Properties predicted by machine learning for known or invented materials (not first-principles results)

1. monoclinic Sc2Mg2CoAgIn2 [C2, #5]: ML-r²SCAN density of states at the Fermi level with spin-orbit coupling 0.399 per eV per atom
2. orthorhombic Nb9Sb2Se4S6 [Aem2, #39]: ML-HSE06 estimated fundamental gap including spin–orbit effects 0.07 eV